Crystal, Space group, System, Method, Remark, Result
body-centered cubic columbium, -, dilute Mn impurity, ML-r2SCAN meta-GGA, -, enthalpy of solution from the pure element 0.19 eV
FrLiTl4Sb2Te4, P1, -, ML-r2SCAN+D4, -, formation enthalpy -0.45 eV per atom
K0.5Ag0.5TaO3/SrSnO3 on KTaO3(001), -, -, an ML model of a dielectric-dependent hybrid with spin–orbit coupling, this method failed a lab check, band offset CBM(SrSnO3) − CBM(K0.5Ag0.5TaO3) 0.20 eV
La2Ir12P7, No. 174, -, ML-r2SCAN meta-GGA, -, formation enthalpy -0.73 eV per atom
Y2Rh4IrB4, No. 69, -, ML-r2SCAN meta-GGA, -, ωp 3.18 eV
trigonal MgI2(0001) on orthorhombic Sb2Se3(100), -, -, ML-r2SCAN+rVV10, this method failed a lab check, work of separation W_sep 0.17 J/m2
Er3NiAs3Pd3(111) surface, No. 38, -, an ML model of the study of adsorption in HSE06 (starting from r2SCAN's structures), -, HSE06 adsorption energy of H2O -0.90 eV
"C2/c BiO2(100) on I4/mcm Ba3SiO5(001), fit 3", -, -, ML-r2SCAN+rVV10, this method failed a lab check, work of separation W_sep 1.28 J/m2
Pr3Pt6Sb5, No. 59, "Pt_Sb + Sb_Pt antisite pair, charge: 0", ML-r2SCAN meta-GGA, -, energy cost of swapping two nearby atoms 2.04 eV
NbTi2B2As, P63/mmc, (0001) surface, ML-r2SCAN meta-GGA, -, surface energy 1.94 J/m2
YRu2B6, No. 71, -, ML-r2SCAN meta-GGA, -, formation enthalpy -0.48 eV per atom
Li16Mn3Ni8O29, No. 12, -, ML-HSE06 hybrid DFT, -, estimated energy gap 1.75 eV